Predictions of a model fitted to DFT (not simulated directly).

Compound	Method	γ_int [J m-2]
ZrAl3 on AlAs(001)	ML-DFT-r2SCAN	1.05
Rh₂Ge/Si (100) stack, with Au segregated at the interface	ML-DFT-r2SCAN	-0.28
TiSb on AlAs(001)	ML-DFT-r2SCAN	0.78
V₃Pd/AlGaN₂ (101̄0) stack	ML-DFT-r2SCAN	1.34